Surrogate-model predictions

Formula; Theory; Remark; Interface separation energy [J m-2]
cubic ZrO2(110) covered by CaAg(111); surrogate r²SCAN+rVV10; this method failed a lab check: work of separation; 1.91
R-3m RbLuSe2(10-14) on Fm-3m NaI(110); surrogate r²SCAN+rVV10; -; 0.3
PdTe(10-10) covered by NbAs2(20-1); surrogate r²SCAN+rVV10; -; 0.93
Ca3WO6(001) covered by tetragonal BaTiO3(100); surrogate r²SCAN+rVV10; -; 2.94